{"formula": "Rb6BaLiMgCl11", "sg": "Pmc21", "xc": "ML-r²SCAN+rVV10", "average electron effective mass [m_e]": 0.49}
{"formula": "Ca5P3H", "sg": "P63/mcm", "xc": "ML-r2SCAN meta-GGA", "average electron effective mass [m_e]": 1.24}
{"formula": "Sc2AlAg15F24", "sg": "P2/c", "xc": "ML-r2SCAN meta-GGA", "average electron effective mass [m_e]": 0.60}
{"formula": "Cs2BaMn(GeN)6", "sg": "Pnnm", "xc": "ML-r2SCAN meta-GGA", "average electron effective mass [m_e]": 0.77}
{"formula": "C14H21N3OS", "sg": "P-1", "xc": "ML-r²SCAN, without spin-orbit coupling, over all directions", "average electron effective mass [m_e]": 6.2}
{"formula": "Rb4GeSnSe6", "sg": "Cm", "xc": "ML-r²SCAN+rVV10", "average electron effective mass [m_e]": 1.02}
{"formula": "Rb3Se5", "sg": "R-3m", "xc": "ML-r²SCAN+rVV10", "average electron effective mass [m_e]": 0.66}
{"formula": "Sn2VO6", "sg": "P21", "xc": "ML-r²SCAN+U", "average electron effective mass [m_e]": 4.3}
{"formula": "SrYAuSe3", "sg": "Cmcm", "xc": "ML-r2SCAN meta-GGA", "average electron effective mass [m_e]": 0.51}
{"formula": "SrTiH5", "sg": "Pnma", "xc": "ML-r2SCAN meta-GGA", "average electron effective mass [m_e]": 2.27}
{"formula": "BaHg3Sc2Os2O12", "sg": "Pn-3", "xc": "ML-r²SCAN+rVV10", "average electron effective mass [m_e]": 0.75}
{"formula": "C3H3MnNaN6", "sg": "P213", "xc": "ML-r²SCAN+U+rVV10", "average electron effective mass [m_e]": 9.2}
{"formula": "K3AgF6", "sg": "P21/c", "xc": "ML-r2SCAN meta-GGA", "average electron effective mass [m_e]": 15.1}
{"formula": "B2H8I5Hg2N", "sg": "P21/c", "xc": "ML-r²SCAN+rVV10", "average electron effective mass [m_e]": 0.55}
{"formula": "CaAgInTe3", "sg": "P21/m", "xc": "ML-r²SCAN+rVV10", "average electron effective mass [m_e]": 0.31}
{"formula": "MgZnSe2", "sg": "Pnma", "xc": "ML-r²SCAN, without spin-orbit coupling, over all directions", "average electron effective mass [m_e]": 0.207}
{"formula": "BaCa4O5", "sg": "I4/m", "xc": "ML-r²SCAN, without spin-orbit coupling, over all directions", "average electron effective mass [m_e]": 0.62}
{"formula": "B30H34", "sg": "P-1", "xc": "ML-r²SCAN+rVV10", "average electron effective mass [m_e]": 4.6}
{"formula": "Bi2TeSeS", "sg": "C2/m", "xc": "ML-r²SCAN, over all directions", "average electron effective mass [m_e]": 0.208}
{"formula": "CeSmCr2O8", "sg": "Cm", "xc": "ML-r²SCAN+U", "average electron effective mass [m_e]": 5.1}
{"formula": "Y3MnInS7", "sg": "P63", "xc": "ML-r2SCAN meta-GGA", "average electron effective mass [m_e]": 2.40}
{"formula": "BaPt(AsO4)2", "sg": "P-3", "xc": "ML-r2SCAN meta-GGA", "average electron effective mass [m_e]": 4.6}
{"formula": "Cs2NaRuF6", "sg": "P-42m", "xc": "ML-r2SCAN meta-GGA", "average electron effective mass [m_e]": 24.3}
{"formula": "Zr2Ni2InBi", "sg": "I-42d", "xc": "ML-r2SCAN meta-GGA", "average electron effective mass [m_e]": 0.68}
{"formula": "CSO3BrF3", "sg": "P21/c", "xc": "ML-r²SCAN+rVV10", "average electron effective mass [m_e]": 7.8}
{"formula": "Ba4CoTaO8", "sg": "Cmmm", "xc": "ML-r²SCAN+U", "average electron effective mass [m_e]": 3.7}
{"formula": "BaCa2MgSe4", "sg": "Cmcm", "xc": "ML-r²SCAN+rVV10", "average electron effective mass [m_e]": 0.49}
{"formula": "Ti2Cr3Ge2F24", "sg": "Fdd2", "xc": "ML-r²SCAN+rVV10", "average electron effective mass [m_e]": 11.3}
{"formula": "Rb18Tl3SbS15", "sg": "P-42m", "xc": "ML-r²SCAN, without spin-orbit coupling, over all directions", "average electron effective mass [m_e]": 1.27}
{"formula": "ZnSbPO6", "sg": "P63/mmc", "xc": "ML-r2SCAN meta-GGA", "average electron effective mass [m_e]": 0.36}
{"formula": "Cs3AuBr6", "sg": "Immm", "xc": "ML-r²SCAN+rVV10", "average electron effective mass [m_e]": 1.54}
{"formula": "Cs2Sn2O3", "sg": "I213", "xc": "ML-r2SCAN meta-GGA", "average electron effective mass [m_e]": 0.83}